Estimates, from a fitted model

For each compound: ML-estimated band gap [eV]; ML-estimated volume per atom [Å³ per atom]; ML-estimated enthalpy of formation [eV per atom]
Ce$_2$SrS$_4$ [I$\bar{4}$3d, cubic], 2.11 24 -2.5
MoNa2NdO6 [C2/m], 3.11 13.9 -2.5
K$_2$TiO$_3$ (potassium metatitanate), 4.21 16.6 -2.7
Li2VBr3O11, 2.85 13.9 -0.71
BiSeCl (bismuth selenochloride), 1.52 27 -0.67
CdSnAsP, 0.72 26 -0.17
Sr$_3$Gd$_2$P$_4$S$_{16}$, 3.26 24 -1.4
AgAl0.93Ga0.07Te2, 2.13 30 -0.43
MgGeAs$_2$ (magnesium germanium arsenide), 1.49 24 -0.34
Cs$_3$V$_2$As$_{0.25}$Tl$_{0.75}$Se$_{11}$, 1.18 32 -0.76
Ga$_2$NiSe$_4$, 1.17 22 -0.66
Ca$_3$Tb$_2$Ta$_4$S$_{16}$ [Pbcn, orthorhombic], 1.43 21 -1.6
Cs4SnI6, 3.06 50 -1.4
EuHg$_{0.8}$Cd$_{0.2}$GeSe$_4$, 2.03 27 -0.9
BeSiAs$_2$, 1.70 18.7 -0.29
PbO$_{0.385}$Te$_{0.165}$Se$_{0.35}$S$_{0.1}$, 0.68 25 -0.74
Mn3Fe2I2O5, 2.18 17.5 -1.5
PtHg3(SeCl2)2, 2.20 26 -0.60
CoLa$_2$SeO$_6$, 2.61 13.3 -2.5
SnMgGeS$_4$, 2.13 23 -0.79
Te$_{0.06}$S$_{0.94}$I$_4$, 1.53 40 0.06
PdTeBr, 0.96 26 -0.44
PtNa$_2$S$_2$, 1.52 20 -1.0
In$_5$Cu$_{0.53}$Ag$_{0.47}$S$_8$, 1.47 23 -0.69
Pr$_4$S$_3$O$_4$, 2.55 19.0 -3.1
Sn$_2$SbS$_{1.18}$O$_{0.82}$I$_3$ [Cmcm, orthorhombic], 1.61 32 -0.61
Cd$_2$GeS$_4$, 2.67 23 -0.67
Te0.6S0.4, 1.19 29 0.00
CoBiS$_3$, 0.67 20 -0.40
ordered Te$_{0.5}$Se$_{0.5}$Tl, 0.47 30 -0.27
CsSbPbO4, 3.36 19.9 -1.6
SrS$_2$O$_5$, 4.67 15.3 -2.0